Estimates, from a fitted model

Each compound, then its ML-estimated enthalpy of formation ΔH_f [eV/atom]
ReZrCs4Br12 | -1.61
CdN2 | 0.29
Fe2SH2O5 | -1.37
Al6P | -0.14
Co2TiB | -0.58
Nb2GaTb | -0.33
TiSO | -2.31
Ag2NaTe2 | -0.40
AsTl3O4 | -1.15
TaF2 | -2.29
Co7Y2 | -0.19
NaSO3 | -1.82
Sm7As5O23 | -2.88
GdAgCs2Cl6 | -2.17
Re2Se3O13 | -1.17
BiSe0.62S0.38I | -0.38